A fitted model's guesses for possibly hypothetical materials (not simulated directly):

With ML-DFT (r2SCAN), we obtain for KNa4PI2 (space group #166) a bulk modulus of 17 GPa.

With ML-DFT (r2SCAN), we obtain for YRuPdOs2 (space group #119) a bulk modulus of 215 GPa.

Calculations on Cu4Bi3Xe3Br11 (space group #14) with ML-r2SCAN+rVV10 yield a bulk modulus of 18 GPa.

Calculations on Sr4GeN4 (space group #14) with ML-DFT (r2SCAN) yield a bulk modulus of 75 GPa.

Calculations on K5Zn3V4Mo4O24 (space group #12) with ML-DFT (PBEsol) yield a bulk modulus of 130 GPa.

With ML-r2SCAN+D4, we obtain for Hf10Mg10Te12Se8I5Cl15 (space group P3m1) a bulk modulus of 23 GPa.

Calculations on Sc3Ga2Al (space group #5) with ML-DFT (PBEsol) yield a bulk modulus of 82 GPa.

Calculations on K2PaMn2PtO9 (space group C2/c) with ML-DFT (r2SCAN) yield a bulk modulus of 127 GPa.

Calculations on NbTe2Br2 (space group C2/m) with ML-r2SCAN+rVV10 yield a bulk modulus of 24 GPa.

With ML-DFT (r2SCAN), we obtain for Ba5Cu2 (space group #15) a bulk modulus of 13 GPa.

Calculations on Sc2GaSi2 (space group #51) with ML-DFT (r2SCAN) yield a bulk modulus of 97 GPa.

Calculations on SrScBO4 (space group #62) with ML-DFT (r2SCAN) yield a bulk modulus of 135 GPa.